amorphous S0.46Sb0.32Te0.22 by ML-r2SCAN+rVV10 (remark: a learned potential made the glass) -> elastic modulus (E) 20.8 GPa
amorphous SiNH (atomic ratio Si:N:H = 88:7:5, ρ = 2.334 g/cm³) by ML-r2SCAN+rVV10 (remark: a learned potential made the glass) -> elastic modulus (E) 116 GPa